All results below come from a machine-learned surrogate that estimates what the named method would give; none is a calculation or measurement. Some random noise has been added.

Within ML-DFT (r2SCAN), the interfacial work of separation for rock salt-type TaC(001) coated with Sn(100), with 3.7e14 atoms/cm² of N at the boundary (remark: not checked against measurements) comes to about 0.64 J/m².
The relaxed separation work obtained with ML-r²SCAN+rVV10 for the interface between Ag(111) and HfO2(111) (baddeleyite type) containing F at an areal density of 6.2 nm^-2 (remark: this method failed a lab check: a work of adhesion's change between two substrates) is 1.85 J/m².
Question: For an overlayer of Tl(0001) on ζ-Fe2N-type Mo2C(110) with Cl impurities at 4.2e14 cm⁻² at the buried interface (remark: not checked against measurements), what is the separation energy per unit area (after relaxation, impurity kept on the side that minimizes the energy) in ML-DFT (r2SCAN)? Answer: about 0.51 J/m².
Property: relaxed work of separation (impurity left on the energetically preferred surface); system: Ta(110) on C-terminated antiperovskite-type Ti3AlC(111) with F at 13.9 atoms per nm² where the two meet (remark: not checked against measurements); ML-DFT (r2SCAN) value: about 1.34 J/m².
ML-DFT (r2SCAN) puts the relaxed separation work (lower of the values for leaving the impurity on the film or on the substrate) for Sc(0001) on TaN-terminated ε-Fe2N-type Ta2N(11-21) with Al at 10.8 atoms per nm² where the two meet (remark: not checked against measurements) at 3.4 J/m².
The ML-r²SCAN+rVV10 number for the work of separation after relaxation of the Ta(110)/HfO2(110) (polar orthorhombic hafnia type) stack with 1.1e15 B atoms per square centimetre between the layers (remark: this method failed a lab check: a work of adhesion's change between two substrates) is about 1.41 J/m².
With the ML-DFT (r2SCAN) functional, the relaxed work of separation (impurity left on the energetically preferred surface) for the Sn(100)/wurtzite-type ZnO(10-10) boundary decorated with O at 11.9 atoms per nm² (remark: not checked against measurements) works out to about 0.52 J/m².
Within ML-r²SCAN+rVV10, the work of separation (relaxed separated slabs minus the joined interface, per unit area, with the impurity on its preferred side) for CuZn(110) on CuAl2-type Ni2B(101) with 8.4 atoms/nm² of S trapped beneath the film (remark: this method has passed no lab check, and failed one on pairs that react) comes to 1.3 J/m².
The value we adopt for the ML-r²SCAN+rVV10 film-substrate work of separation (including relaxation, with the impurity remaining on the surface where it is more stable) of an overlayer of Ag(111) on ZrO2(001) (tetragonal zirconia type) with F at 10.1 atoms per nm² at the buried interface (remark: this method failed a lab check: a work of adhesion's change between two substrates) is 1.4 J/m².
As for Zn(0001) bonded to Ti-terminated Mn5Si3-type Ti5Si3(10-11) with 6.6 atoms/nm² of N in between (remark: this method has passed no lab check, and failed one on pairs that react), the separation energy per unit area (after relaxation, impurity kept on the side that minimizes the energy) with ML-r²SCAN+rVV10 comes out at about 1.2 J/m².
If ML-DFT (r2SCAN) is used for HfO2(101) (tetragonal zirconia type) covered first with 4.5 atoms of Mn per square nanometre and then with Pd(111) (remark: not checked against measurements), the resulting relaxed adhesion energy (work per area to split the interface, minimized over which surface keeps the impurity) is about 1.2 J/m².
With the ML-DFT (r2SCAN) functional, the relaxed separation work for the CuZn(110)/K2NiF4-type Sr2TiO4(001) stack with O impurities at 1.2e15 cm⁻² between the layers (remark: not checked against measurements) works out to about 0.4 J/m².
Note that the ML-r²SCAN+rVV10 film-substrate work of separation (including relaxation, with the impurity remaining on the surface where it is more stable) for Cu(111) on tugarinovite-type MoO2(010) with 0.92 ML of O trapped beneath the film (remark: this method has passed no lab check, and failed one on pairs that react) is 2.2 J/m².
What does ML-DFT (r2SCAN) give for the impurity-modified work of separation of the In(101)/C40-type NbSi2(0001) interface after the addition of 8.8 N atoms per square nanometre (remark: not checked against measurements)? 0.7 J/m².
ML-r²SCAN+rVV10 work of separation (relaxed, with the impurity staying on whichever surface gives the lower energy) for Co(0001) bonded to rock salt-type TiC(110) with 0.65 ML of S in between (remark: this method has passed no lab check, and failed one on pairs that react): 1.8 J/m².
The ML-DFT (r2SCAN) prediction for the relaxed work of adhesion of the Cr(110)/TaN(110) (rock salt type) interface with H at 9.8 atoms per nm² (remark: not checked against measurements) is 2.84 J/m².
Turning to the Pd(111)-on-sinoite-type Si2N2O(110) interface carrying S at 0.80 monolayer coverage (remark: not checked against measurements), the ML-DFT (r2SCAN) separation energy per unit area (after relaxation, impurity kept on the side that minimizes the energy) amounts to 0.83 J/m².
The entry for rutile-type RuO2(100) covered first with Cl at 1/3 monolayer coverage and then with Ni(111) (remark: not checked against measurements) records the ML-DFT (r2SCAN) relaxed work of separation as about 0.03 J/m².
